CsSrBiBr6 (P312, no. 149) was studied in ML-r2SCAN+rVV10, where its electron effective mass equals 1.46 m_e.
Within ML-r2SCAN+rVV10, CsKSn2Br6 (R3) is found to have an electron effective mass of 0.59 m_e.
MnVP2O7 (C2, no. 5) was studied in ML-DFT (r2SCAN), where its electron effective mass equals 0.54 m_e.
Within ML-HSE06 with spin-orbit coupling where it matters, over all directions, Pr3GdZr3O12 (P-4, no. 81) is found to have an electron effective mass of 1.88 m_e.
MgP2 (I4122) was studied in ML-DFT (r2SCAN), where its electron effective mass equals 0.39 m_e.
FrTlGa2Br8 (R-3, no. 148) was studied in ML-r2SCAN+rVV10, where its electron effective mass equals 0.58 m_e.
langbeinite-type K2Mn2(SO4)3 was studied in ML-r2SCAN+U, where its electron effective mass equals 0.57 m_e.
Within ML-r2SCAN+rVV10, Sn3HfS8 (R-3m) is found to have an electron effective mass of 0.46 m_e.